amorphous Hf46La27Ti23Y4 oxide was studied in ML-r²SCAN with HSE06's shift (remark: a learned potential made the glass; this method failed a lab check), where its predicted optical band gap (Tauc) equals 4.5 eV. a-S43Te26W31 was studied in ML-r²SCAN with HSE06's shift (remark: a learned potential made the glass; this method failed a lab check), where its predicted optical band gap (Tauc) equals 1.6 eV. amorphous Ni75Zr25 oxide was studied in ML-r²SCAN with HSE06's shift (remark: a learned potential made the glass; this method failed a lab check), where its predicted optical band gap (Tauc) equals 4.3 eV. Within ML-r²SCAN with HSE06's shift, amorphous Si53Ti25Fe22 oxide (remark: a learned potential made the glass; this method failed a lab check) is found to have a predicted optical band gap (Tauc) of 4.5 eV.